{"formula": "ZrSiS/monolayer Bi2Se3 junction", "xc": "ML-r2SCAN+rVV10", "ideal work of separation (unrelaxed) [J/m^2]": 0.3}
{"formula": "tetragonal GeIn2PdZn", "sg": "No. 123", "xc": "ML-DFT-r2SCAN", "modulus of rigidity [GPa]": 23}
{"formula": "amorphous Ni57Hf43 oxide", "xc": "ML-DFT-r2SCAN", "remark": "a learned potential made the glass", "static dielectric constant": 17}
{"formula": "tetragonal Fe-Au-Al compound Fe2AuAl3", "sg": "No. 123", "case": "Au_Fe + Fe_Au antisite pair, charge: 0", "xc": "ML-DFT-r2SCAN", "formation energy of a pair of neighbouring anti-site defects [eV]": 0.4}
{"formula": "F3YC", "sg": "Pm-3m", "case": "neutral F vacancy, F-rich", "xc": "ML-DFT-r2SCAN", "E_form [eV]": 5.6}
{"formula": "orthorhombic Sr3CaSn2Ti2O12", "sg": "No. 35", "xc": "ML-r2SCAN+U", "mh* [m_e]": 2.2}
{"formula": "orthorhombic Mn3Nb6CrTe8Se10", "sg": "No. 63", "xc": "ML-r2SCAN+rVV10, quasi-harmonic to first order", "average linear CTE at 300 K (r2SCAN) [10⁻⁶/K]": 11}
{"formula": "monoclinic Hg3MoTe2Br6", "sg": "No. 12", "xc": "ML-r2SCAN+U+rVV10", "estimated band-gap energy [eV]": 0.9}
{"formula": "rhombohedral hafnium titanium carbide (HfTi2C2)", "sg": "No. 166", "case": "(12-32) surface plane", "xc": "ML-DFT-r2SCAN", "surface energy σ [J/m^2]": 2.0}
{"formula": "hexagonal lanthanum scandium niobium carbide (La6Sc8Nb3C8)", "sg": "No. 186", "xc": "ML-r2SCAN+D4", "modulus of rigidity [GPa]": 39}
{"formula": "RaCO3", "sg": "Pnma", "case": "(101) surface, from the bulk band edges", "xc": "ML-DFT-r2SCAN", "ionization energy [eV]": 5.2}
{"formula": "tetragonal nickel palladium sulfide (NiPd3S4)", "sg": "No. 84", "xc": "ML-rev-vdW-DF2", "formation enthalpy [eV per atom]": -0.4}